Properties predicted by machine learning.

a-(SiO₂)₀.₇₀₁(Ta₂O₅)₀.₁₅₆(Al₂O₃)₀.₁₄₃ was studied in ML-r2SCAN meta-GGA (remark: a learned potential made the glass), where its formation energy equals -2.95 eV atom⁻¹.

SrIr₃Ga₂ (P6/mmm) was studied in ML-r2SCAN meta-GGA, where its estimated Eg equals 0.00 eV.

Within ML-r2SCAN meta-GGA, K3Sm(AsO4)2 (P21/m) is found to have an effective mass of a hole (m*h) of 10.3 m_e.

Within ML-r2SCAN+rVV10, Np₂Se (P4/nmm) is found to have an ωp of 2.93 eV.

CaAl₂P₂ (P6₃/mmc) was studied in ML-r2SCAN meta-GGA, where its me* equals 0.40 m_e.

Within ML-r2SCAN meta-GGA, largely disordered Zr₃Al on top of amorphous HfO₂, interfacial oxygen 7 nm⁻² (remark: a learned potential made the glass; this method failed a lab check) is found to have an EWF of 3.54 eV.

a-(TiO₂)₀.₈₄₈(HfO₂)₀.₁₀₅(Sc₂O₃)₀.₀₄₇ was studied in ML-r2SCAN+rVV10 (remark: a learned potential made the glass), where its formation energy equals -3.39 eV atom⁻¹.

Within ML-r2SCAN meta-GGA, SbNb₃O₆ (P-62m) is found to have a formation energy of -2.33 eV atom⁻¹.

Within ML-r2SCAN meta-GGA, Dy₄SiGeSe₁₀ (Pnma) is found to have a bulk modulus B of 61 GPa.

Within ML-HSE06+D3, NaCuNb₂S₄ (P2₁/m) is found to have an estimated Eg of 0.53 eV.

Within ML-r2SCAN+rVV10, a-Ag₁₈Te₅S₇₇ (remark: a learned potential made the glass) is found to have a formation energy of 0.11 eV atom⁻¹.

Ba₂AlMoO₆ (112) (I4/mmm) (from the bulk band edges) was studied in ML-r2SCAN+U, where its VBM depth below vacuum equals 4.41 eV.